Machine-learning estimates, not calculations

- orthorhombic IrGe(001)/orthorhombic PdSe₂(001) interface: estimated r2SCAN+rVV10 (remark: this method failed a lab check: work of separation) work per unit area to separate the interface into two free surfaces 1.19 J/m2
- hexagonal Hf₅Ge₃(10-10)/cubic Laves phase HfMo₂(100) interface: estimated r2SCAN+rVV10 work per unit area to separate the interface into two free surfaces 4.25 J/m2
- trigonal Ni₂In₃(10-10)/rhombohedral CaCO₃(0001) interface: estimated r2SCAN+rVV10 (remark: this method failed a lab check: work of separation) work per unit area to separate the interface into two free surfaces 0.62 J/m2
- rock-salt ThP(100)/orthorhombic CrB(010) interface: estimated r2SCAN+rVV10 work per unit area to separate the interface into two free surfaces 3.59 J/m2
- α-Al(110)/perovskite CaSnO₃(010) interface: estimated r2SCAN+rVV10 (remark: this method failed a lab check: work of separation) work per unit area to separate the interface into two free surfaces 2.32 J/m2
- Fm-3m Co(111) on P-6m2 WC(10-10): estimated r2SCAN+rVV10 work per unit area to separate the interface into two free surfaces 4.94 J/m2
- Pna21 CdP2(100) on Pnma YScO3(100): estimated r2SCAN+rVV10 work per unit area to separate the interface into two free surfaces 0.89 J/m2
- Fm-3m Co2FeGa(100) on I4/mmm Mn2Au(001): estimated r2SCAN+rVV10 work per unit area to separate the interface into two free surfaces 3.76 J/m2
- tetragonal CuAl₂(110)/hexagonal LaGa₂(0001) interface: estimated r2SCAN+rVV10 work per unit area to separate the interface into two free surfaces 2.27 J/m2
- rhombohedral RbTbSe₂(11-20)/orthorhombic Sr₂Nb₂O₇(010) interface: estimated r2SCAN+rVV10 work per unit area to separate the interface into two free surfaces 0.68 J/m2
- hexagonal Pd₂Si(10-10)/scheelite-type CaZnF₄(101) interface: estimated r2SCAN+rVV10 (remark: this method failed a lab check: work of separation) work per unit area to separate the interface into two free surfaces 0.93 J/m2
- cubic NiAl(110)/cubic Co₂MnSi(110) interface: estimated r2SCAN+rVV10 work per unit area to separate the interface into two free surfaces 4.29 J/m2
- orthorhombic K₂Se₃(010)/trigonal Cs₂PtC₂(10-10) interface: estimated r2SCAN+rVV10 work per unit area to separate the interface into two free surfaces 0.48 J/m2
- cubic Ca(111)/cubic KBr(100) interface: estimated r2SCAN+rVV10 (remark: this method failed a lab check: work of separation) work per unit area to separate the interface into two free surfaces 0.21 J/m2
- CsCl-type SmRh(100)/tetragonal ZrS(001) interface: estimated r2SCAN+rVV10 work per unit area to separate the interface into two free surfaces 2.25 J/m2
- Cmcm NiB(110) on Pm-3n Cr3Si(100): estimated r2SCAN+rVV10 work per unit area to separate the interface into two free surfaces 4.39 J/m2